Estimates for ideal, clean interfaces

Q: What does surrogate r2SCAN+rVV10 give for a cubic ZrMo₂(111)/hexagonal magnesium(0001) junction?
A: The work of separation is 3.2 J/m².

Q: What does surrogate r2SCAN+rVV10 give for a trigonal CaMg₂As₂(101̄1)/tin selenide (010) (Cmcm) junction?
A: The work of separation is 0.6 J/m².

Q: What does surrogate r2SCAN+rVV10 give for a tetragonal V₈N(110)/tetragonal silver gallium selenide (101) junction (remark: this method failed a lab check: work of separation)?
A: The work of separation is 3 J/m².

Task: estimate the surrogate r2SCAN+rVV10 result for zirconium(0001) deposited on pseudobrookite-structured tantalum(V) nitride (011) (remark: this method failed its lab check).
Answer: work of separation 3.1 J/m²

Task: estimate the surrogate r2SCAN+rVV10 result for an orthorhombic copper germanium telluride (010)/tetragonal praseodymium oxyiodide (001) junction (remark: this method failed a lab check: work of separation).
Answer: work of separation 0.2 J/m²

Task: estimate the surrogate r2SCAN+rVV10 result for a cubic calcium telluride (100)/orthorhombic SrCaSn(100) junction.
Answer: work of separation 0.5 J/m²

Task: estimate the surrogate r2SCAN+rVV10 result for Im-3m Mo(100) on P42/mnm SnO2(100) (remark: this method failed a lab check: work of separation).
Answer: work of separation 3.4 J/m²

Task: estimate the surrogate r2SCAN+rVV10 result for a cubic thorium(111)/cubic niobium(100) junction.
Answer: work of separation 3.2 J/m²

Q: What does surrogate r2SCAN+rVV10 give for an orthorhombic zirconium monogermanide (001)/orthorhombic red lead (110) junction (remark: this method failed a lab check: work of separation)?
A: The work of separation is 1.7 J/m².

Task: estimate the surrogate r2SCAN+rVV10 result for a cubic LiTl(110)/cubic strontium selenide (100) junction (remark: this method failed a lab check: work of separation).
Answer: work of separation 0.5 J/m²

Q: What does surrogate r2SCAN+rVV10 give for a monoclinic tantalum triselenide (001)/silicon carbide (110) (F4̄3m) junction (remark: this method failed a lab check: work of separation)?
A: The work of separation is 1 J/m².

Q: What does surrogate r2SCAN+rVV10 give for a cubic molybdenum(100)/cubic yttrium phosphide (100) junction?
A: The work of separation is 2.7 J/m².